{"formula": "Nb (niobium)", "case": "dilute Ag solute", "xc": "ML-r2SCAN meta-GGA", "solution energy referenced to the solute's elemental chemical potential [eV]": 0.70}
{"formula": "Rh", "sg": "Fm-3m", "case": "dilute Al solute", "xc": "ML-r2SCAN meta-GGA", "solution energy referenced to the solute's elemental chemical potential [eV]": -2.01}